Estimates, from a fitted model

Columns: ML-estimated E_g [eV]; ML-estimated thermal conductivity [W/(m K)]; ML-estimated ε_0; ML-estimated bulk modulus B [GPa]; ML-estimated T_m [kelvin]
Cu2.1Zn1.04Ge0.53Si0.1075Ba0.3225Se4 1.58, 1.10, 11.2, 61, 1200
BaCs2GeSe4 2.70, 0.61, 9.3, 19.3, 1200
Y0.13Al0.87N 4.87, 5.1, 12.3, 179, 2300
WSeO 1.40, 20.2, 14.2, 79, 1700
BaRbS4V 2.03, 0.95, 10.3, 21.7, 1200
BaBr0.4Cl1.6 7.34, 1.16, 8.1, 31.9, 1100
Mn0.13Zn0.87SiP2 1.82, 9.8, 12.0, 89, 1500
TaCuO3F 2.74, 2.80, 14.4, 110, 1600
Ag0.03Cu1.97SiS3 2.65, 1.33, 9.1, 93, 1200
K3Tm6ClO10 5.43, 2.06, 12.3, 91, 2100
Ga4GeS7 3.22, 1.75, 10.7, 39.5, 1200
Tl0.94Cs0.06As3PbS6 (No. 43) 1.81, 0.58, 35.1, 23.6, 740
Sb0.15Bi0.85SI 1.60, 0.65, 47.4, 22.6, 790
LiCu3VSe4 1.49, 2.30, 7.8, 38.5, 1200
PAsSe 1.76, 3.42, 11.2, 17.1, 690
GdFe4Se8 0.36, 1.67, 18.4, 55, 1300